# Machine-learning estimates for real and hypothetical materials (not simulated directly)

[ML-DFT-r2SCAN] amorphous Co62Ta24B14 (remark: a learned potential made the glass): formation energy = -0.03 eV/atom
[ML-r²SCAN+rVV10] amorphous Hf55Si29La16 oxide (remark: a learned potential made the glass): formation energy = -3.52 eV/atom
[ML-r²SCAN+rVV10] non-crystalline Ge0.62Al0.38O1.81 (remark: a learned potential made the glass): formation energy = -2.21 eV/atom
[ML-r²SCAN+rVV10] non-crystalline Te0.65Si0.35Ox (remark: a learned potential made the glass): formation energy = -1.71 eV/atom
[ML-DFT-r2SCAN] melt-quenched amorphous Fe-Ni-B (28 at.% Ni and 15 at.% B, balance Fe) (remark: a learned potential made the glass): formation energy = 0.02 eV/atom
[ML-DFT-r2SCAN] non-crystalline B0.66P0.26Nb0.08 (remark: a learned potential made the glass): formation energy = -0.05 eV/atom
[ML-r²SCAN+rVV10] non-crystalline Al0.53Ti0.33Ta0.14O1.81 (remark: a learned potential made the glass): formation energy = -3.21 eV/atom
[ML-r²SCAN+rVV10] non-crystalline silicon yttrium aluminum oxynitride (Y/(Si+Y+Al) = 0.38, Al/(Si+Y+Al) = 0.12, N/(N+O) = 0.3) (remark: a learned potential made the glass): formation energy = -2.75 eV/atom
[ML-DFT-r2SCAN] amorphous Fe53P26Co21 (remark: a learned potential made the glass): formation energy = -0.16 eV/atom
[ML-DFT-r2SCAN] amorphous Ti73B10Fe8Nb9 (remark: a learned potential made the glass): formation energy = 0.00 eV/atom
[ML-r²SCAN+rVV10] non-crystalline Ti0.67Ta0.22La0.11O2.06 (remark: a learned potential made the glass): formation energy = -3.31 eV/atom
[ML-r²SCAN+rVV10] non-crystalline InWOx (In:W = 96:4) (remark: a learned potential made the glass): formation energy = -1.81 eV/atom
[ML-DFT-r2SCAN] a-Co0.44Fe0.34Nb0.12Zr0.1 (remark: a learned potential made the glass): formation energy = 0.04 eV/atom
[ML-r²SCAN+rVV10] non-crystalline Al0.81Ti0.12Y0.07O1.56 (remark: a learned potential made the glass): formation energy = -3.29 eV/atom
[ML-r²SCAN+rVV10] non-crystalline Zr0.83Si0.12In0.05O1.98 (remark: a learned potential made the glass): formation energy = -3.50 eV/atom
[ML-r²SCAN+rVV10] amorphous B75H11O6Si8 at 2.023 g/cm³ (remark: a learned potential made the glass): formation energy = -0.02 eV/atom
[ML-r²SCAN+rVV10] non-crystalline Si0.55B0.32Mg0.13O1.71 (remark: a learned potential made the glass): formation energy = -2.83 eV/atom
[ML-r²SCAN+rVV10] non-crystalline silicon barium yttrium oxynitride (Ba/(Si+Ba+Y) = 0.24, Y/(Si+Ba+Y) = 0.1, N/(N+O) = 0.16) (remark: a learned potential made the glass): formation energy = -2.87 eV/atom
[ML-r²SCAN+rVV10] non-crystalline Nb0.9Hf0.1O2.45 (remark: a learned potential made the glass): formation energy = -2.93 eV/atom
[ML-r²SCAN+rVV10] non-crystalline yttrium lanthanum oxynitride (La/(Y+La) = 0.4, N/(N+O) = 0.58) (remark: a learned potential made the glass): formation energy = -2.38 eV/atom
[ML-r²SCAN+rVV10] amorphous Si86Mg14 oxynitride with 42% N (remark: a learned potential made the glass): formation energy = -2.09 eV/atom
[ML-r²SCAN+rVV10] amorphous In57Si43 oxide (remark: a learned potential made the glass): formation energy = -2.32 eV/atom
[ML-r²SCAN+rVV10] non-crystalline La0.62Pb0.38O1.31 (remark: a learned potential made the glass): formation energy = -2.77 eV/atom
[ML-r²SCAN+rVV10] amorphous Sr62Ga38 oxide (remark: a learned potential made the glass): formation energy = -2.70 eV/atom